README: all listed values are machine-learned estimates of what the stated method would give and should not be cited as calculations or measurements. Some random noise has been added.

The surrogate HSE06 functional places the full dissociation energy (cost of separating the cluster into a vacancy and individual dopants, all neutral) for the BiSe2V complex in Si at about 7.5 eV.
For the first-neighbour pair formed by a single Ca atom replacing In and Li at a site normally held by In in InGaAs2 (P-4m2), the surrogate HSE06 defect-pair binding energy (all species neutral, positive for attraction) is about 0.4 eV.
Density functional theory with surrogate r2SCAN puts the relaxed work of separation (cost per unit area of detaching the film, with the impurity on the more favourable face) for Sc(0001) bonded to CrB-type VB(111) with a sheet density of 1.1e15 O atoms per cm² in between (remark: not checked against measurements) at 2.49 J/m².
In this work, the interstitial-to-cluster binding energy for a single H interstitial trapped by a vacancy decorated with four Te on adjacent substitutional sites in Si (remark: all defects neutral) at the surrogate HSE06 level is 0.9 eV.
If surrogate HSE06 is used for the B interstitial in the first coordination shell of C on the Si sublattice in SiGe, ordered as zinc blende (the real alloy is random), the resulting pair dissociation energy (energy needed to split the neutral pair into isolated neutral defects) is 2.8 eV.
For the relaxed separation energy per unit area of the Au(001)/rhombohedral trifluoride-type AlF3(01-12) interface after the addition of 4.2e14 atoms/cm² of O (remark: not checked against measurements), surrogate r2SCAN yields 0.39 J/m2.
Going by surrogate HSE06, the neutral-pair binding energy (positive when the pair is more stable than its separate neutral parts) for interstitial Zr and a vacant O site side by side in CeO2 (Fm-3m) should be 1.1 eV.
The relaxed separation work that surrogate r2SCAN+rVV10 assigns to a film of Ni(111) on Ga2O3(0001) (corundum structure) with 3.1e14 atoms/cm² of N at the interface (remark: this method failed a lab check: a work of adhesion's change between two substrates) is 0.89 J/m2.
Surrogate r2SCAN predicts the energy of segregation (dopant at the optimal interface site minus dopant in the semiconductor) for the Bi-on-Si substitution where Ir2Si (Co2Si type) meets Si(111) (remark: an idealized interface) to be about -1.1 eV.
With the surrogate r2SCAN functional, the segregation energy (negative when the best interface site is more stable than a site inside the semiconductor) for Nb at an interstitial site at the interface of SiGe(001) with an overlayer of Y (remark: an idealized interface) works out to -1.51 eV.
Based on surrogate HSE06, the pair binding energy (energy of the isolated neutral defects minus that of the neutral pair) for interstitial Ag directly beside one Na atom in place of a host Si atom in SiGe, ordered as zinc blende (the real alloy is random) is estimated at about 3.2 eV.
With the surrogate HSE06 functional, the pairwise binding energy for MgO with the O interstitial sitting right next to the Al interstitial (remark: all defects neutral) works out to 7.20 eV.
In the case of Sb on the P sublattice paired with the Se-on-P substitution at nearest-neighbour distance in zinc-blende InP, the binding energy (energy released when two neutral defects form a neutral pair) from surrogate HSE06 is about 0.21 eV.
For the binding energy (energy released when two neutral defects form a neutral pair) for SiGe containing Sr at a site normally held by Si and Au occupying one Si site as nearest neighbours, the surrogate HSE06 value is 1.2 eV.
The surrogate HSE06 defect-pair binding energy (all species neutral, positive for attraction) for one F atom in an interstitial position immediately neighbouring P occupying one Ge site in SiGe is about 1.89 eV.
If surrogate HSE06 is used for substitutional Cu on the Mo site as a nearest neighbour of one Cu atom adsorbed on the sheet in monolayer MoS2, the resulting neutral-pair binding energy (positive when the pair is more stable than its separate neutral parts) is 2.70 eV.
Q: What is the surrogate r2SCAN+rVV10 work of adhesion (energy per area to part the interface into relaxed surfaces, leaving the impurity where the energy is lower) for an overlayer of Rh(111) on rock salt-type MgO(110) with 4.8 Si atoms per square nanometre at the buried interface (remark: this method failed a lab check: a work of adhesion's change between two substrates)? A: 2.97 J/m2.
We report the surrogate r2SCAN segregation energy (final minus initial energy as the dopant leaves the semiconductor interior for the best interface site) for Be on a host lattice site in the interfacial region of NbSi2/SiGe(001) (remark: an idealized interface) as about -0.80 eV.
